Machine-learning estimates, not calculations

P63/mmc Ru(0001) on C2/m Pt3Si(11-1) by surrogate r2SCAN+rVV10 => work of separation (WoS) 4.66 J m-2
Pm-3m HfIr3(111) on a C2/m CuAl(10-1) substrate by surrogate r2SCAN+rVV10 => work of separation (WoS) 4.25 J m-2
I-4 ZnGa2Se4(100) on R-3m CdCN2(01-12) by surrogate r2SCAN+rVV10 => work of separation (WoS) 0.24 J m-2
P2_1/c Pd7Se2(10-1) on a Fm-3m ZrB12(100) substrate by surrogate r2SCAN+rVV10 => work of separation (WoS) 3.5 J m-2
I4/mcm Ta2B(001) on a Fm-3m HfN(100) substrate by surrogate r2SCAN+rVV10 => work of separation (WoS) 2.94 J m-2
Pmmn Ag3Sn(001) on a Pm-3n V3Si(100) substrate by surrogate r2SCAN+rVV10 => work of separation (WoS) 2.66 J m-2
Im-3m W(110) on a Pm-3m MgPd(111) substrate by surrogate r2SCAN+rVV10 => work of separation (WoS) 3.52 J m-2
Fm-3m PtIn2(110) on a P4/mmm FePt(001) substrate by surrogate r2SCAN+rVV10 => work of separation (WoS) 2.97 J m-2
P6_3/mmc Re(0001) on a Pm-3n Nb3Au(100) substrate by surrogate r2SCAN+rVV10 => work of separation (WoS) 4.65 J m-2
I4/mmm Sr3Ti2O7(001) on Pmc21 AlInN2(010) [wurtzite (10-10)] by surrogate r2SCAN+rVV10 => work of separation (WoS) 1.01 J m-2
C2/c Pd5B2(201) on I4/mcm BaTe2(100) by surrogate r2SCAN+rVV10 (remark: this method failed a lab check: work of separation) => work of separation (WoS) 1.42 J m-2
I4/mcm Ta2Si(112) on R-3m LiRhO2(0001) by surrogate r2SCAN+rVV10 (remark: this method failed a lab check: work of separation) => work of separation (WoS) 2.02 J m-2
In(101)/TiSi2(001) (C49 type) interface by surrogate r2SCAN+rVV10 (remark: this method has passed no lab check, and failed one on pairs that react) => interfacial cleavage energy 1.45 J m-2
Fm-3m Rh2P(111) on a Fd-3m Ti2C(111) substrate by surrogate r2SCAN+rVV10 => work of separation (WoS) 4.61 J m-2
Cmcm VB(001) on Fd-3m PrMg2(111) by surrogate r2SCAN+rVV10 => work of separation (WoS) 3.09 J m-2
C2/c ZnSiO3(100) on P4/mbm RbAlF4(100) by surrogate r2SCAN+rVV10 => work of separation (WoS) 0.75 J m-2
I4_1/amd TaBO4(110) on an I4/mcm KN3(112) substrate by surrogate r2SCAN+rVV10 => work of separation (WoS) 0.75 J m-2
Im-3m Ta(100) on a Fm-3m Li2Te(111) substrate by surrogate r2SCAN+rVV10 (remark: this method failed a lab check: work of separation) => work of separation (WoS) 0.99 J m-2
R-3m MgCN2(01-12) on a Pna2_1 MgSiN2(010) substrate by surrogate r2SCAN+rVV10 => work of separation (WoS) 0.88 J m-2
Ir(001)/Ta-terminated CuAl2-structured Ta2B(001) interface by surrogate r2SCAN+rVV10 (remark: this method has passed no lab check, and failed one on pairs that react) => interfacial cleavage energy 6.57 J m-2
P4_2/mnm MgF2(110) on a Fm-3m Ar(111) substrate by surrogate r2SCAN+rVV10 => work of separation (WoS) 0.14 J m-2
Pmmn Cu3Sn(001) on a R32 Ni3S2(10-11) substrate by surrogate r2SCAN+rVV10 => work of separation (WoS) 1.24 J m-2
C2/m Ga4GeO8(001) on P63/mmc AgAlO2(10-10) by surrogate r2SCAN+rVV10 => work of separation (WoS) 1.09 J m-2
R3m NiS(02-21) on P31c Ge3N4(10-10) by surrogate r2SCAN+rVV10 (remark: this method failed a lab check: work of separation) => work of separation (WoS) 1.37 J m-2